These calculated values have been blurred a little, so none is exact.

The approximate HSE functional places the pairing energy (> 0 is attractive) for neutral defects for Ti_Si-Si_C in 4H-carborundum (P6₃mc) at about 0.5 eV.
Density functional theory with approximate HSE puts the pairing energy (> 0 is attractive) for neutral defects for F_S-Cl_S in 2H-moly disulfide (P6₃/mmc) at about 0.13 eV.
Approximate HSE pairing energy (> 0 is attractive) for neutral defects for C on P's site next to a vacancy of In in zinc-blende InP (F-43m) (remark: C_P–v_In(0) can rearrange into a lower defect; C_P–v_In can rearrange into a lower defect; v_In(0) can rearrange into a lower defect; the host may rearrange around v_In(0); v_In can rearrange into a lower defect): 2.10 eV.
The approximate HSE number for the pairing energy (> 0 is attractive) for neutral defects of V_O-P_Si in zircon (ZrSiO₄) is 1.79 eV.
